Surrogate-model predictions for real and hypothetical materials.

- VMnGe(1 0 0) (Pnma): ML-r2SCAN meta-GGA specific surface energy 1.87 J m⁻²